K-terminated KMgF3(001) (cubic perovskite type)–Cd(0001) interface by ML-r²SCAN+rVV10 with HSE06 band edges → electron barrier 4.78 eV
P4/nmm LaOF(101) on P-3m1 Pr2O3(0001) by ML-r²SCAN+rVV10 with HSE06 band edges (remark: 4f levels left out) → valence offset (film less substrate) -0.13 eV
MnZn7Ge2As2 in #139 by ML-r2SCAN → energy of formation -0.04 eV per atom
PbTiOx glass (Pb:Ti = 62:38) by ML-r²SCAN with HSE06's shift (remark: a learned potential made the glass; this method failed a lab check) → predicted Tauc gap 3.30 eV
CdPt(BO3)2 in #148, absolute temperature 300 K by ML-r2SCAN → isotopically pure lattice thermal conductivity 15.2 W/(m K)
tantalum (Ta) in #229, thorium dissolved at low concentration by ML-r2SCAN → heat of solution from its element 1.86 eV
Re3B/Si(001), with segregated Al by ML-r2SCAN → interface energy 1.28 J/m²
Na4CuAuBi2 in #12 by ML-r²SCAN+rVV10 → predicted band gap 0.55 eV